Estimates, from a fitted model

For each compound: ML-estimated band gap [electron volts]; ML-estimated room-temperature thermal conductivity [W/(cm K)]; ML-estimated Debye temperature θ_D [K]
Cu2ZnSn0.49Ge0.51S4 is 1.77, 0.028, 326
Sr4FeMo0.2W0.8O8 is 1.53, 0.015, 390
CdFe2S4 is 0.87, 0.040, 259
LaOCl0.4Br0.6 is 5.38, 0.026, 281
Hg0.5Cu0.5O is 1.58, 0.044, 207
Nd2Sc4Ge2O13 is 5.20, 0.030, 525
BaCsGdS3 (space group Cmcm, no. 63) is 3.67, 0.011, 211
GeTeS4 (space group C2/m, no. 12) is 1.83, 0.015, 219
Mg(YS2)2 is 3.31, 0.034, 311
Sm2Mn2.1Te4.9Cl2O17 is 2.72, 0.017, 317
tricalcium diphosphide is 1.65, 0.039, 364
Pd0.95Pt0.05CuO2 is 1.11, 0.08, 335
WSe1.9O0.1 is 1.56, 0.21, 231
CoH2SeS0.8O3.2 is 2.95, 0.018, 296
Ge0.7O0.3 (space group Fd-3m, no. 227) is 1.04, 0.055, 291
Bi2O6ZnZr is 2.89, 0.014, 319
Li0.85Cu0.15AsSe2 is 1.30, 0.011, 212
RuS4 (space group P-1, no. 2) is 1.43, 0.09, 290
caesium tetrachloroaurate is 2.43, 0.0069, 111
AgAlCd2Se4 is 1.86, 0.010, 193
Li3Ho3Cr2P2Se12 is 1.04, 0.009, 234
BaSiAg2Se2S2 is 2.06, 0.0046, 196
Ta4Te9Cl4O is 0.54, 0.011, 149
Rb3Nd2Br9 is 4.58, 0.0049, 137